# Approximate values from a learned model for real and hypothetical materials (not first-principles results)

Formula  Space group  Case  Functional  Remark  Result
Re (0001)/rutile-structured OsO$_{2}$ (110) interface  -  -  ML-r²SCAN+rVV10  this method failed a lab check  work of separation 3.07 J/m²
Pr$_{2}$Ni$_{5}$B$_{4}$  C2/m  (001) surface  ML-r2SCAN  -  adsorption energy of Cl by r2SCAN -2.94 eV
SrEu$_{7}$Er$_{8}$Te$_{16}$  R-3m  -  ML-r²SCAN+rVV10  4f levels left out  estimated band gap 0.00 eV
La$_{3}$Mg$_{3}$Pt$_{2}$Au  P-62m  -  ML-r2SCAN  -  estimated band gap 0.00 eV
PtTi$_{5}$Ga$_{4}$  R-3m  -  ML-r2SCAN  -  bulk modulus 135 GPa
YInCo  Imma  -  ML-r2SCAN  -  shear modulus 45.7 GPa
IrSn$_{2}$P$_{3}$  Imm2  neutral vacancy on the P sublattice, P-rich limit  ML-r2SCAN  -  formation energy 1.56 eV
NiAg$_{3}$Ru$_{2}$F$_{15}$  P2$_{1}$  -  ML-HSE06+D3  -  formation energy -1.70 eV/atom
Bi$_{2}$Te$_{2}$Se  R-3m  Bi$_{\mathrm{i}}$ migration, ion charge: 3, path: the easiest  ML-HSE06 on a learned potential's paths  -  migration barrier 1.12 eV
amorphous ZrO$_{2}$ with a RhW overlayer, interfacial oxygen 4.5 nm⁻²  -  -  ML-r2SCAN  a learned potential made the glass; this method failed a lab check  effective work function 4.62 eV
amorphous Si37Ba35Cu28 oxide  -  -  ML-r²SCAN+rVV10  a learned potential made the glass  Young's modulus 53 GPa
C$_{18}$H$_{16}$O$_{4}$S$_{2}$  P-1  (110) surface, from the bulk band edges  ML-HSE06  -  ionization energy 6.00 eV
Sc$_{2}$Mn$_{3}$Bi$_{4}$Se$_{12}$  P-1  (010) surface, from the bulk band edges  ML-r²SCAN+rVV10  -  ionization energy 5.22 eV
amorphous Mn$_{56}$Co$_{25}$Al$_{19}$  -  -  ML-r2SCAN  a learned potential made the glass  density 5.98 g/cm³
Ta$_{2}$TiAl$_{3}$  R-3m  -  ML-r2SCAN  -  bulk modulus 162 GPa
amorphous Co43Fe39Si18  -  -  ML-r2SCAN  a learned potential made the glass  formation energy -0.07 eV/atom